ML estimates for materials that may not exist.

ML-r2SCAN predicts that Ba7Zn12C12 (space group R-3m, no. 166) has a density of 5.12 g cm⁻³.

ML-r2SCAN predicts that Sr2CaZr12In3 (space group F-43m) has a density of 6.09 g cm⁻³.